the AgNbO3/La0.5Y0.5LuO3 interface, coherently strained to (001)-oriented KTaO3 was studied in an ML model of a dielectric-dependent hybrid+SOC (remark: this method failed a lab check), where its electron barrier from the first layer into the second equals 3.9 eV.
Within an ML model of a dielectric-dependent hybrid+SOC, the BaTiO3/KSbO3 interface, coherently strained to (001)-oriented SrZr0.5Sn0.5O3 (remark: this method failed a lab check) is found to have an electron barrier from the first layer into the second of -2.1 eV.
Within an ML model of a dielectric-dependent hybrid+SOC, the LaScO3/KTaO3 interface, coherently strained to (001)-oriented La0.5Y0.5Al0.5Lu0.5O3 (remark: this method failed a lab check) is found to have an electron barrier from the first layer into the second of -2.6 eV.
the SrZrO3/BiSc0.25Lu0.75O3 interface, coherently strained to (001)-oriented SrZrO3 was studied in an ML model of a dielectric-dependent hybrid+SOC (remark: this method failed a lab check), where its electron barrier from the first layer into the second equals -1.0 eV.
the LaYO3/SrZr0.75Ti0.25O3 interface, coherently strained to (001)-oriented PbZrO3 was studied in an ML model of a dielectric-dependent hybrid+SOC (remark: this method failed a lab check), where its electron barrier from the first layer into the second equals -2.4 eV.
Within an ML model of a dielectric-dependent hybrid+SOC, the KTa0.5Nb0.5O3/SrHfO3 interface, coherently strained to (001)-oriented Ba0.5Sr0.5Zr0.5Ti0.5O3 (remark: this method failed a lab check) is found to have an electron barrier from the first layer into the second of 2.7 eV.
Within an ML model of a dielectric-dependent hybrid+SOC, BaTi0.75Ge0.25O3/BiGaO3 on BiAl0.25Sc0.75O3(001) (remark: this method failed a lab check) is found to have an electron barrier from the first layer into the second of 0.7 eV.
Within an ML model of a dielectric-dependent hybrid+SOC, the PbTiO3/AgNbO3 interface, coherently strained to (001)-oriented La0.5Bi0.5Al0.25Sc0.75O3 (remark: this method failed a lab check) is found to have an electron barrier from the first layer into the second of -0.4 eV.
Within an ML model of a dielectric-dependent hybrid+SOC, the β-Al1.5Ga0.5O3/β-Al1.5In0.5O3 interface, coherently strained to (001)-oriented β-Al0.5Ga1.5O3 (remark: this method failed a lab check) is found to have an electron barrier from the first layer into the second of -0.5 eV.
Within an ML model of a dielectric-dependent hybrid+SOC, Y0.5Bi0.5ScO3/PbSnO3 on SrZr0.75Sn0.25O3(001) (remark: this method failed a lab check) is found to have an electron barrier from the first layer into the second of -1.2 eV.
the SrSn0.25Ti0.75O3/CaSnO3 interface, coherently strained to (001)-oriented AgSbO3 was studied in an ML model of a dielectric-dependent hybrid+SOC (remark: this method failed a lab check), where its electron barrier from the first layer into the second equals 0.6 eV.
β-Al1.25Ga0.75O3/β-Al1.25In0.25Ga0.5O3 on β-Al0.75Ga1.25O3(010) was studied in an ML model of a dielectric-dependent hybrid+SOC (remark: this method failed a lab check), where its electron barrier from the first layer into the second equals -0.6 eV.
Within an ML model of a dielectric-dependent hybrid+SOC, the K0.5Na0.5NbO3/Ba0.5Pb0.5Hf0.75Ge0.25O3 interface, coherently strained to (001)-oriented LaInO3 (remark: this method failed a lab check) is found to have an electron barrier from the first layer into the second of 1.9 eV.
the La0.5Bi0.5Ga0.75Sc0.25O3/CaSnO3 interface, coherently strained to (001)-oriented LaAl0.5Ga0.5O3 was studied in an ML model of a dielectric-dependent hybrid+SOC (remark: this method failed a lab check), where its electron barrier from the first layer into the second equals -0.2 eV.
the β-AlIn0.25Ga0.75O3/β-AlIn0.5Ga0.5O3 interface, coherently strained to (010)-oriented β-Ga2O3 was studied in an ML model of a dielectric-dependent hybrid+SOC (remark: this method failed a lab check), where its electron barrier from the first layer into the second equals -0.6 eV.
PbHfO3/NaTa0.5Sb0.5O3 on YScO3(001) was studied in an ML model of a dielectric-dependent hybrid+SOC (remark: this method failed a lab check), where its electron barrier from the first layer into the second equals 0.4 eV.